Formula  Space group  System  Theory  Migration energy ΔE$_{m}$ [eV]
Y5Ge3  P63/mcm  Y migration by the vacancy mechanism, path: the easiest  ML-r²SCAN on a learned potential's paths  1.1